A fitted model's guesses for real and hypothetical materials (not simulated directly).

- LaHfNbO6 in P-31c, neutral La monovacancy (V(La)), La-rich: ML-r2SCAN unrelaxed formation energy 17 eV
- SrMnF6 in R-3m, (11-20) surface: ML-r2SCAN+U filled surface states above valence top 0.28 eV